Machine-learning estimates for materials that may not exist

ML-r2SCAN run on LuCd2GaAs2S2 (space group No. 31), (0 0 1) surface finished: γ_surf = 0.45 J m⁻²
ML-r2SCAN run on largely disordered IrTi/a-Al2O3 gate stack, with 2 O/nm² at the interface (remark: a learned potential made the glass) finished: ideal work of separation with unrelaxed surfaces = 3.50 J m⁻²
ML-r²SCAN+rVV10 with HSE06 band edges run on monolayer MoSe2 on Pd(111) (remark: this method failed a lab check) finished: n-type barrier height = 1.01 eV
ML-r2SCAN run on NbRh3/AlGaN2 (000-1) interface finished: interface energy per unit area = 1.92 J m⁻²
ML-r²SCAN+U run on PrMn2O5 (space group P-4m2) finished: B_0 = 159 GPa
ML-r2SCAN run on ZrAlCu9Pd6 (space group No. 186) finished: plasma frequency = 3.57 eV
ML-r2SCAN run on Ti2Rh9Cu (space group No. 123) finished: plasma frequency = 4.79 eV
ML-r2SCAN run on Co3Pt on amorphous HfSiO4 (remark: a learned potential made the glass; this method failed a lab check) finished: EWF = 4.75 eV